Estimated by a model fitted to DFT

Calculations on Pnma Sb2Se3(100) on P213 ZrOS(110) with ML-r²SCAN+rVV10 yield a work of separation of 0.4 J/m².